Estimates, from a fitted model

Summary
LaAl0.97In0.03Ge
ML-estimated specific electrical resistance: 70 μΩ cm